Crystal; Functional; Remark; Energy of formation [eV atom⁻¹]
Sn0.41Ga0.28In0.17Al0.14Ox glass; ML-r²SCAN+rVV10; a learned potential made the glass; -2.00
amorphous Si59Ge41 oxynitride with 50% N; ML-r²SCAN+rVV10; a learned potential made the glass; -1.51
Ti0.52Nb0.24Zr0.24Ox glass; ML-r²SCAN+rVV10; a learned potential made the glass; -3.27
Ta0.71Si0.21Zr0.08Ox glass; ML-r²SCAN+rVV10; a learned potential made the glass; -3.05
amorphous Sb36Sr9Te41Se14; ML-r²SCAN+rVV10; a learned potential made the glass; -0.24
Ge0.51Te0.35Ga0.14 glass; ML-r²SCAN+rVV10; a learned potential made the glass; 0.01
silicon strontium boron oxynitride glass (Si0.54Sr0.3B0.16O0.827N0.529); ML-r²SCAN+rVV10; a learned potential made the glass; -2.29
amorphous Fe83B13Ni4; ML-r²SCAN; a learned potential made the glass; 0.06
amorphous As17Ge18Te65; ML-r²SCAN+rVV10; a learned potential made the glass; 0.08
amorphous Ta44La38Al18 oxide; ML-r²SCAN+rVV10; a learned potential made the glass; -3.39
niobium barium oxynitride glass (Nb0.7Ba0.3O1.594N0.304); ML-r²SCAN+rVV10; a learned potential made the glass; -2.78
Se0.57In0.36S0.07 glass; ML-r²SCAN+rVV10; a learned potential made the glass; -0.54
zirconium-tellurium glass (40 at.% Zr and 60 at.% Te); ML-r²SCAN+rVV10; a learned potential made the glass; -0.68
Se0.77S0.16Zr0.07 glass; ML-r²SCAN+rVV10; a learned potential made the glass; -0.06
Ta0.41Te0.32As0.27 glass; ML-r²SCAN+rVV10; a learned potential made the glass; -0.25
silicon magnesium oxynitride glass (Si0.53Mg0.47O0.966N0.376); ML-r²SCAN+rVV10; a learned potential made the glass; -2.44
Hf0.81Ga0.19Ox glass; ML-r²SCAN+rVV10; a learned potential made the glass; -3.45
Si0.43Al0.36Mg0.21Ox glass; ML-r²SCAN+rVV10; a learned potential made the glass; -3.05
non-crystalline Co0.33Fe0.32Zr0.26Ta0.09; ML-r²SCAN; a learned potential made the glass; 0.00
Zr0.54Al0.35Hf0.11Ox glass; ML-r²SCAN+rVV10; a learned potential made the glass; -3.53
Ti0.69Hf0.25Pb0.06Ox glass; ML-r²SCAN+rVV10; a learned potential made the glass; -3.35
SiH glass (atomic ratio Si:H = 56:44, density 2.897 g/cm³); ML-r²SCAN+rVV10; a learned potential made the glass; 0.30
BNH glass (atomic ratio B:N:H = 53:29:18, density 2.209 g/cm³); ML-r²SCAN+rVV10; a learned potential made the glass; -0.48
aluminum lanthanum zirconium oxynitride glass (Al0.49La0.41Zr0.1O0.841N0.473); ML-r²SCAN+rVV10; a learned potential made the glass; -2.72